| Formula | Symmetry | Method | Constant-volume specific heat capacity at 298 K [J/(g K)] |
|---|---|---|---|
| C24H20BCs | I-42m | ML-r2SCAN+rVV10 | 0.89 |
| Ba2B3Si2O8H5 | Pba2 | ML-r2SCAN | 0.53 |
| ZnGaInS4 | I-4 | ML-r2SCAN | 0.42 |
| Bi2Ba2O5 | Pnma | ML-r2SCAN | 0.26 |